formula  symmetry  theory  m_e* [m_0]
monoclinic Mg2RuSbO6  P2_1/c, no. 14  ML-DFT-r2SCAN  8.7
monoclinic Ba4La3Sc3TeS12  Cc, no. 9  ML-r²SCAN+rVV10  1.29
trigonal Cs3Ce(BO3)2  P-3m1, no. 164  ML-r²SCAN+U  0.71
monoclinic Na2TlUI8  P2/m, no. 10  ML-r²SCAN+rVV10  6.1
trigonal Ag2RhCrO4  P-3m1, no. 164  ML-r²SCAN+U  0.69
Sc3Ti2NbO11  C2/c  ML-DFT-r2SCAN  4.1
Ca3RuO5  C2  ML-DFT-r2SCAN  9.3
tetragonal RbAu(SO4)2  P4/mcc, no. 124  ML-DFT-r2SCAN  6.7
triclinic K4PtP2S8  P-1, no. 2  ML-r²SCAN+rVV10  1.87
tetragonal LiCuO2  I4/m, no. 87  ML-r²SCAN+U  1.21
Mg3SrRu2O9  C2/c  ML-DFT-r2SCAN  7.0
monoclinic Mg2Mn5Ni3B5O20  C2/c, no. 15  ML-r²SCAN+U  5.4
triclinic Ge5H7N5O6  P-1, no. 2  ML-r²SCAN+rVV10  0.46
orthorhombic Gd4NpTeO12  Immm, no. 71  ML-DFT-r2SCAN  8.6
orthorhombic BaNi4Ge2S7  Pba2, no. 32  ML-DFT-r2SCAN  3.0
monoclinic MgMnGe5N8  P2_1/m, no. 11  ML-DFT-r2SCAN  0.30
monoclinic Sr2CdSn2O7  P2_1/m, no. 11  ML-r²SCAN+rVV10  0.32
rhombohedral Rb5CuSb2  R-3m, no. 166  ML-r²SCAN+rVV10  0.228
monoclinic K2PtRh2O6  C2/m, no. 12  ML-DFT-r2SCAN  2.62
monoclinic Zn2HfO4  Cc, no. 9  ML-r²SCAN+rVV10  0.37
orthorhombic SrAgMoTe2S  Cmcm, no. 63  ML-DFT-r2SCAN  0.74
tetragonal CdZnSi2P4  I-4, no. 82  ML-HSE06 with spin-orbit coupling where it matters, over all directions  0.39
Be37Si5P26  C222  ML-DFT-r2SCAN  0.44
LaYH4O  P1  ML-DFT-r2SCAN  1.52
LaBi2P6BrO19  P4/mmm  ML-DFT-r2SCAN  1.61
orthorhombic CuMnO2  Cmcm, no. 63  ML-r²SCAN+U  1.15
monoclinic BaSnSiO5  C2/c, no. 15  ML-DFT-r2SCAN  0.43
triclinic Zn3Ga4Pb9W6O33  P-1, no. 2  ML-r²SCAN+U  1.64
CaGdAgTe3  R-3m  ML-r²SCAN+rVV10  0.75
orthorhombic CuMnTe4O10  Fddd, no. 70  ML-r²SCAN+U  14.2
monoclinic MnPaAs2N6  C2/c, no. 15  ML-DFT-r2SCAN  2.74
orthorhombic ThV2O6(SeO3)  Pbcm, no. 57  ML-DFT-r2SCAN  6.7